formula & space group & functional & remark & result \\
\hline
CaGaCrO$_4$ (101) & Pnma, no. 62 & ML-DFT-r2SCAN & - & specific surface energy 1.52 J m⁻² \\
Na$_2$NbWO$_6$ & R$\bar{3}$, no. 148 & ML-DFT-r2SCAN & - & electrical resistivity at 300 K 15.3 μΩ-cm \\
Sr$_{0.5}$Pb$_{0.5}$Zr$_{0.75}$Ti$_{0.25}$O$_3$/LaAlO$_3$ heterojunction, pseudomorphic on LaAl$_{0.75}$Sc$_{0.25}$O$_3$(001) & - & an ML model of a dielectric-dependent hybrid with spin–orbit coupling & this method failed a lab check & VBO (Sr$_{0.5}$Pb$_{0.5}$Zr$_{0.75}$Ti$_{0.25}$O$_3$ relative to LaAlO$_3$) 1.11 eV \\
monolayer MoS2 on WSi2(110) & - & ML-r2SCAN+rVV10 with HSE06 band edges & this method failed a lab check & n-SBH 0.50 eV \\